Estimated by a model fitted to DFT

Within ML-estimated r2SCAN+rVV10, a cubic Mo (110)/cubic PtAs2 (110) stack (remark: this method failed a lab check: work of separation) is found to have a work of separation per unit area of 3.6 J/m2.
a monoclinic Pd5B2 (100)/cubic Yb (111) stack was studied in ML-estimated r2SCAN+rVV10, where its work of separation per unit area equals 3.11 J/m2.
Within ML-estimated r2SCAN+rVV10, a monoclinic MoTe2 (001)/cubic TbZn (100) stack is found to have a work of separation per unit area of 1.93 J/m2.
Within ML-estimated r2SCAN+rVV10, P63/mmc Tm(0001) on P-3m1 CaZn2As2(0001) (remark: this method failed a lab check: work of separation) is found to have a work of separation per unit area of 2.27 J/m2.
Within ML-estimated r2SCAN+rVV10, a cubic Pt (100)/cubic SrSe (100) stack (remark: this method failed a lab check: work of separation) is found to have a work of separation per unit area of 1.61 J/m2.
Within ML-estimated r2SCAN+rVV10, a cubic Ag (100)/tetragonal HfH2 (101) stack is found to have a work of separation per unit area of 2.04 J/m2.
Within ML-estimated r2SCAN+rVV10, Al(111) on PdSi(111) (MnP structure) (remark: this method has passed no lab check, and failed one on pairs that react) is found to have an interface separation energy of 2.29 J/m2.
Within ML-estimated r2SCAN+rVV10, a cubic NdHg (111)/orthorhombic Cu3Sn (100) stack is found to have a work of separation per unit area of 2.02 J/m2.